| crystal | functional | unrelaxed work of separation W_sep [J m⁻²] |
|---|---|---|
| monolayer WSSe (Se side down) on Co(10-10) | ML-r²SCAN+rVV10 | 0.93 |
| 1L-PdS2/HfN(100) | ML-r²SCAN+rVV10 | 3.61 |
| 1L-GaTe/Cd(0001) | ML-r²SCAN+rVV10 | 0.35 |
| 1L-WSe2/Rh(111) | ML-r²SCAN+rVV10 | 1.26 |
| 1L-WSSe (S side down)/HfTe2 | ML-r²SCAN+rVV10 | 0.26 |
| 1L-phosphorene/VSe2 | ML-r²SCAN+rVV10 | 0.32 |
| 1L-WSe2/RuO2(110) | ML-r²SCAN+rVV10 | 0.42 |
| monolayer phosphorene on TiN(100) | ML-r²SCAN+rVV10 | 0.93 |
| 1L-HfS2/Ti(11-20) | ML-r²SCAN+rVV10 | 3.75 |
| 1L-MoSe2/Fe(100) | ML-r²SCAN+rVV10 | 1.16 |
| monolayer HfS2 on PtTe | ML-r²SCAN+rVV10 | 0.28 |
| monolayer Sb2Te3 on Pb(100) | ML-r²SCAN+rVV10 | 0.40 |
| monolayer WSe2 on Au(100) | ML-r²SCAN+rVV10 | 0.70 |
| 1L-MoSi2N4/Rh(100) | ML-r²SCAN+rVV10 | 0.62 |
| 1L-SnSe/HfSiS | ML-r²SCAN+rVV10 | 0.38 |
| 1L-SnO/IrO2(110) | ML-r²SCAN+rVV10 | 2.11 |
| monolayer WS2 on Mg(0001) | ML-r²SCAN+rVV10 | 0.46 |
| 1L-ZrS2/ZrSiS | ML-r²SCAN+rVV10 | 0.27 |
| monolayer SnSe on HfTe2 | ML-r²SCAN+rVV10 | 0.33 |
| monolayer InSe on Ti2CCl2 | ML-r²SCAN+rVV10 | 0.22 |
| 1L-PtTe2/Cd(10-10) | ML-r²SCAN+rVV10 | 0.52 |
| monolayer PtTe2 on ZrSiSe | ML-r²SCAN+rVV10 | 0.32 |
| monolayer BiOBr on Cu3Au(111) | ML-r²SCAN+rVV10 | 0.41 |
| 1L-MoSSe (S side down)/Ti(0001) | ML-r²SCAN+rVV10 | 3.07 |
| 1L-ZrSe2/TaN(110) | ML-r²SCAN+rVV10 | 1.82 |
| monolayer WSSe (Se side down) on TiC(100) | ML-r²SCAN+rVV10 | 0.42 |
| 1L-MoSSe (Se side down)/VTe2 | ML-r²SCAN+rVV10 | 0.30 |
| 1L-WSi2N4/NbS2 | ML-r²SCAN+rVV10 | 0.33 |
| monolayer MoSSe (Se side down) on Ti3C2Cl2 | ML-r²SCAN+rVV10 | 0.29 |
| 1L-SnS/W(110) | ML-r²SCAN+rVV10 | 3.77 |
| monolayer GeS on V(110) | ML-r²SCAN+rVV10 | 5.25 |